tetragonal K11LiMn4O16 (space group I-42m) by ML-r²SCAN+U → effective hole mass 17 m_0